amorphous SiO2/HfO2 with an oxide layer of 75% In and 25% Nb
functional: ML-r2SCAN
remark: a learned potential made the glass; this method failed a lab check; the HfO2 is largely crystalline
threshold shift: -0.12 V

SiO2/HfO2 (amorphous, oxide dipole layer with Ga/U = 50/50)
functional: ML-r2SCAN
remark: a learned potential made the glass; this method failed a lab check; the HfO2 is largely crystalline
threshold shift: -0.03 V

SiO2/HfO2 (amorphous, oxide dipole layer with Pa/Eu = 75/25)
functional: ML-r2SCAN
remark: a learned potential made the glass; this method failed a lab check; the HfO2 is largely crystalline
threshold shift: -0.21 V

SiO2/HfO2 (amorphous, oxide dipole layer with Li/Pr = 75/25)
functional: ML-r2SCAN
remark: a learned potential made the glass; this method failed a lab check; the HfO2 is largely crystalline
threshold shift: -0.81 V